Throughout this document, values are a machine-learned model's estimates of what the named functional would produce, not calculations or measurements. Some random noise has been added.

The estimated r2SCAN+rVV10 functional places the work of separation for Pd(001) bonded to baddeleyite-type HfO2(-111) with S at a dose of 1.2e15 cm^-2 in between (remark: this method failed a lab check: a work of adhesion's change between two substrates) at 0.36 J/m2.
What does estimated HSE06 give for the neutral-pair binding energy (positive when the pair is more stable than its separate neutral parts) of a complex of the Sb-on-S substitution and one O atom adsorbed on the sheet at nearest-neighbour separation in monolayer WS2? 0.3 eV.
Within the estimated r2SCAN approximation, the minimum segregation energy (interface minus semiconductor interior, at the most favourable site) for Lu on SiGe(110) with a single B interstitial at the interface (remark: an idealized interface) takes the value about -3.6 eV.
As for a vacant site bordered by one Ga and two In in substitutional positions in germanium (remark: all defects neutral), the total cluster binding energy with estimated HSE06 comes out at about 2.79 eV.
For Sc2O3 containing interstitial F and an interstitial Zr atom as nearest neighbours (remark: all defects neutral), the pairwise binding energy expected from estimated HSE06 is about 5.93 eV.
Using estimated r2SCAN, we find that the relaxed work of separation for an interface holding 4.0 atoms/nm² of O between Ag(001) and TiN(110) (rock salt structure) (remark: not checked against measurements) is 0.7 J/m².
Property: neutral complex binding energy; system: the Al_Mo substitutional defect adjacent to a single H adatom in monolayer MoS2; estimated HSE06 value: 1.97 eV.
Next is Sb on the Si sublattice placed at the Ca-on-Si(001) interface (remark: an idealized interface), where estimated r2SCAN puts the segregation energy (best interface site versus semiconductor bulk, negative values favour pile-up) at about -2.9 eV.
Estimated HSE06 pairing energy (isolated neutral defects minus neutral pair, positive if bound) for a defect pair in cubic BN with the H-on-N substitution next to Bi at a site normally held by N: about 1.2 eV.
Evaluating the work of separation (relaxed separated slabs minus the joined interface, per unit area, with the impurity on its preferred side) for Rh(001) bonded to tetragonal zirconia-type HfO2(101) with 2/3 ML of O in between (remark: this method failed a lab check: a work of adhesion's change between two substrates) with estimated r2SCAN+rVV10 gives about 1.3 J/m2.
The value we adopt for the estimated HSE06 total binding energy (neutral cluster relative to all its separate neutral parts, positive if bound) of a vacant site bordered by one Bi and two Si in substitutional positions in Ge is 2.0 eV.
